Surrogate-model predictions

LaCd(110) (Pm-3m) on a La2Zr2O7(110) (Fd-3m) substrate / ML-estimated r2SCAN+rVV10 (remark: this method failed a lab check: work of separation) / work of separation: 1.23 J/m²
AgGaSe2(101) (I-42d) on a FeSi(110) (P2_13) substrate / ML-estimated r2SCAN+rVV10 / work of separation: 1.61 J/m²
VNi3(112) (I4/mmm) on a ScRh3(110) (Pm-3m) substrate / ML-estimated r2SCAN+rVV10 / work of separation: 4.45 J/m²
SrS(100) (Fm-3m) on a LaOF(001) (P4/nmm) substrate / ML-estimated r2SCAN+rVV10 / work of separation: 1.19 J/m²
TbZn(100) (Pm-3m) on a TiAl3(112) (I4/mmm) substrate / ML-estimated r2SCAN+rVV10 / work of separation: 2.68 J/m²
Fd-3m ZrW2(111) on Cmcm NiB(010) / ML-estimated r2SCAN+rVV10 / work of separation: 4.38 J/m²
Pnma GeS(001) on P-3m1 SrMg2As2(10-11) / ML-estimated r2SCAN+rVV10 / work of separation: 0.39 J/m²
Ir(100) (Fm-3m) on a KLaTe2(01-12) (R-3m) substrate / ML-estimated r2SCAN+rVV10 (remark: this method failed a lab check: work of separation) / work of separation: 2.24 J/m²
Nb2GaC(0001) (P6_3/mmc) on an YPt2(110) (Fd-3m) substrate / ML-estimated r2SCAN+rVV10 / work of separation: 4.52 J/m²
Pm-3m CsPbCl3(100) on Cmcm AgCuS(010) / ML-estimated r2SCAN+rVV10 / work of separation: 0.46 J/m²
ScRh3(110) (Pm-3m) on an Al2O3(100) (C2/m) substrate / ML-estimated r2SCAN+rVV10 (remark: this method failed a lab check: work of separation) / work of separation: 1.22 J/m²
KBr(110) (rock salt type) with a Sr(001) overlayer / ML-estimated r2SCAN+rVV10 (remark: this method failed a lab check: a work of adhesion's change between two substrates) / work of separation: 0.29 J/m²
Ni(111) (Fm-3m) on a LuIr2(111) (Fd-3m) substrate / ML-estimated r2SCAN+rVV10 / work of separation: 3.97 J/m²
P42/mnm V8N(100) on I4/mcm CoSn2(101) / ML-estimated r2SCAN+rVV10 / work of separation: 3.57 J/m²
Pm-3n Mo3Ga(110) on Pm-3m SrTiO3(110) / ML-estimated r2SCAN+rVV10 (remark: this method failed a lab check: work of separation) / work of separation: 2 J/m²
PrMg(110) (Pm-3m) on a ScAlN2(110) (Pmc2_1) [wurtzite (10-10)] substrate / ML-estimated r2SCAN+rVV10 (remark: this method failed a lab check: work of separation) / work of separation: 1.76 J/m²